amorphous Sn0.67Ga0.24Mg0.09O1.79 | ML-r2SCAN+rVV10 (remark: a learned potential made the glass) | energy of formation from the elements -1.88 eV/atom
amorphous B6Fe85Ge9 | ML-r2SCAN meta-GGA (remark: a learned potential made the glass) | energy of formation from the elements 0.08 eV/atom
amorphous Y54Ta36C10 at 2.894 g/cm³ | ML-r2SCAN+rVV10 (remark: a learned potential made the glass) | energy of formation from the elements 0.28 eV/atom
amorphous Ga6S73Se7Sn14 | ML-r2SCAN+rVV10 (remark: a learned potential made the glass) | energy of formation from the elements -0.16 eV/atom
amorphous Hf0.57Zr0.3Al0.13OxNy (N/(N+O) = 0.46) | ML-r2SCAN+rVV10 (remark: a learned potential made the glass) | energy of formation from the elements -2.70 eV/atom
amorphous W54Zr30Hf16 | ML-r2SCAN meta-GGA (remark: a learned potential made the glass) | energy of formation from the elements 0.27 eV/atom
amorphous B36Fe29Ti21Si14 | ML-r2SCAN meta-GGA (remark: a learned potential made the glass) | energy of formation from the elements -0.28 eV/atom
amorphous Hf22S32Te46 | ML-r2SCAN+rVV10 (remark: a learned potential made the glass) | energy of formation from the elements -0.68 eV/atom
amorphous Au13Cr22W65 | ML-r2SCAN meta-GGA (remark: a learned potential made the glass) | energy of formation from the elements 0.46 eV/atom
amorphous Co52Fe30Y18 | ML-r2SCAN meta-GGA (remark: a learned potential made the glass) | energy of formation from the elements 0.04 eV/atom
amorphous Ta73B10Hf9Si8 | ML-r2SCAN meta-GGA (remark: a learned potential made the glass) | energy of formation from the elements -0.06 eV/atom
amorphous B0.72H0.22Si0.06 (1.876 g/cm3) | ML-r2SCAN+rVV10 (remark: a learned potential made the glass) | energy of formation from the elements 0.15 eV/atom
amorphous Te0.62Mg0.33Nb0.05O1.695 | ML-r2SCAN+rVV10 (remark: a learned potential made the glass) | energy of formation from the elements -1.70 eV/atom
amorphous Ge37Se34Te29 | ML-r2SCAN+rVV10 (remark: a learned potential made the glass) | energy of formation from the elements -0.07 eV/atom
amorphous In0.68Sn0.23W0.09O1.75 | ML-r2SCAN+rVV10 (remark: a learned potential made the glass) | energy of formation from the elements -1.83 eV/atom
amorphous Hf49Ti36Ta15 oxide | ML-r2SCAN+rVV10 (remark: a learned potential made the glass) | energy of formation from the elements -3.47 eV/atom